Estimates, from a fitted model

For each compound: ML-estimated Debye θ [kelvin]; ML-estimated shear modulus [GPa]; ML-estimated formation enthalpy [eV/atom]; ML-estimated volume per atom [Å³]
cubic Co1.74Fe0.26CrGa (space group F-43m) is 399 72 -0.17 12.1
Fe2Se3Zn is 227 20.9 -0.51 21
Ni4Sb7.1Sn4.9 is 252 41.7 -0.21 23
Fe4SnYb is 297 49.1 -0.17 15.3
HfGeIr is 288 92 -0.9 16.4
O12RuYb6 is 374 62 -3.2 12.6
V0.7Ru1.3 is 415 103 -0.14 13.6
TaRuGe0.9Al0.1 is 307 87 -0.47 15.4
cubic InMn2Ti (space group Fm-3m) is 340 53 -0.22 16.0
LaPbPd2 is 170 21.3 -0.76 22
Sr3.7Dy0.3Sb3 is 204 21.0 -1.1 35
CoH2 is 607 67 0.03 5.8
NaLaO2 is 380 43.3 -3.0 16.0
Co1.39Fe0.61CrGa is 398 70 -0.15 12.1
Nd3O6Rh is 388 61 -3.1 14.0
ErSZr is 285 52 -1.5 21